Mn3Rb2O4 [C2/c] | ML-r²SCAN+U | CBM effective mass 0.42 m0
ReRbNaCl6 [P-31c] | ML-r²SCAN+rVV10 | CBM effective mass 17.0 m0
PbMoSr2O6 [Pc] | ML-r²SCAN | CBM effective mass 2.35 m0
H6C6Br2N9F [P-1] | ML-r²SCAN+rVV10 | CBM effective mass 6.8 m0
antifluorite Na2Te | ML-r²SCAN+rVV10 | CBM effective mass 0.238 m0
Cr7V3P3O24 [I4mm] | ML-r²SCAN+U, without spin-orbit coupling, over all directions | CBM effective mass 7.9 m0
Sc2LaN3 [I-4m2] | ML-r²SCAN | CBM effective mass 0.39 m0
Sr12BiSb5AsP [P63] | ML-r²SCAN+rVV10 | CBM effective mass 0.43 m0
Zr2MgSrO6 [Cmmm] | ML-r²SCAN | CBM effective mass 0.79 m0
OsSr3LiO6 [R-3c] | ML-r²SCAN | CBM effective mass 5.1 m0
ordered GeTe0.5S0.5 [Pmc2_1] | ML-r²SCAN+rVV10 | CBM effective mass 0.258 m0
PtNa2CsO2 [Pnnm] | ML-r²SCAN | CBM effective mass 17.1 m0